Learned estimates of DFT results for known or invented materials (not first-principles results)

## ScIr2Mn3 [Pmmm]
ML-r2SCAN results
absorptive part ε2 of the interband dielectric function averaged from 800 to 2500 nm: 31.8